Rough figures, taken from calculations and perturbed at random.

If approximate hybrid DFT (HSE06) is used for the complex formed by Be incorporated on the Si sublattice and Be incorporated on the Si sublattice in 4H-carborundum (remark: Be_Si–Be_Si(0) may not be converged; Be_Si–Be_Si can rearrange into a lower defect), the resulting E$_b$ (positive = bound) for neutral defects is about 0.61 eV.
What does approximate hybrid DFT (HSE06) give for the E$_b$ (positive = bound) for neutral defects of the complex formed by a substitutional In impurity and interstitial F in elemental silicon? about 1.46 eV.
Approximate hybrid DFT (HSE06) | the complex formed by C incorporated on the P sublattice and a missing In atom in indium monophosphide (remark: C_P–v_In(0) can rearrange into a lower defect; C_P–v_In can rearrange into a lower defect; v_In(0) can rearrange into a lower defect; the host may rearrange around v_In(0); v_In can rearrange into a lower defect) | E$_b$ (positive = bound) for neutral defects | about 2.0 eV
In the case of the complex formed by S incorporated on the N sublattice and Sn incorporated on the Ga sublattice in gallium mononitride, the E$_b$ (positive = bound) for neutral defects from approximate hybrid DFT (HSE06) is -0.69 eV.
Our approximate hybrid DFT (HSE06) estimate of the E$_b$ (positive = bound) for neutral defects for the complex formed by F incorporated on the O sublattice and Hf incorporated on the Al sublattice in theta-aluminum(III) oxide is about 2.0 eV.
At the approximate hybrid DFT (HSE06) level, the E$_b$ (positive = bound) for neutral defects for the complex formed by N incorporated on the O sublattice and interstitial F in indium gallium zinc oxide (P2/m, an ordered alloy) (remark: N_O–F_i(0) can rearrange into a lower defect; the host may rearrange around N_O–F_i(0); N_O–F_i can rearrange into a lower defect; F_i can rearrange into a lower defect) is 1.25 eV.
If you need the E$_b$ (positive = bound) for neutral defects for the complex formed by B incorporated on the Ga sublattice and Cd incorporated on the Ga sublattice in gallium mononitride, approximate hybrid DFT (HSE06) gives about 0.8 eV.
Within approximate hybrid DFT (HSE06), the E$_b$ (positive = bound) for neutral defects for the complex formed by Ga incorporated on the Sn sublattice and a missing O atom in rutile tin(IV) oxide comes to about 2.8 eV.
With the approximate hybrid DFT (HSE06) functional, the E$_b$ (positive = bound) for neutral defects for the complex formed by Cu incorporated on the Ga sublattice and Zn incorporated on the Ga sublattice in gallium monoarsenide works out to about -0.35 eV.
Note that the approximate hybrid DFT (HSE06) E$_b$ (positive = bound) for neutral defects for the complex formed by Mg incorporated on the Si sublattice and interstitial H in alpha-quartz silicon(IV) oxide (P3$_2$21) (remark: the host may rearrange around Mg_Si(0)) is about 6.24 eV.
The approximate hybrid DFT (HSE06) value of the E$_b$ (positive = bound) for neutral defects for the complex formed by a native O interstitial and a native O interstitial in monoclinic zirconium(IV) oxide (remark: O_i–O_i(0) is lower with its parts further apart) is -0.10 eV.
Question: For the complex formed by Si incorporated on the Hf sublattice and Y incorporated on the Hf sublattice in baddeleyite-type hafnium(IV) oxide, what is the E$_b$ (positive = bound) for neutral defects in approximate hybrid DFT (HSE06)? Answer: 0.78 eV.
Property: E$_b$ (positive = bound) for neutral defects; system: the complex formed by W incorporated on the In sublattice and a native O interstitial in indium gallium zinc oxide (P2/m, an ordered alloy) (remark: the host may rearrange around W_In–O_i(0)); approximate hybrid DFT (HSE06) value: about 2.2 eV.
Question: For the complex formed by Hf incorporated on the Al sublattice and a missing N atom in aluminium nitride, what is the E$_b$ (positive = bound) for neutral defects in approximate hybrid DFT (HSE06)? Answer: about 2.67 eV.
For the E$_b$ (positive = bound) for neutral defects for the complex formed by a substitutional Ge impurity and a substitutional P impurity in elemental silicon, the approximate hybrid DFT (HSE06) value is about 0.01 eV.
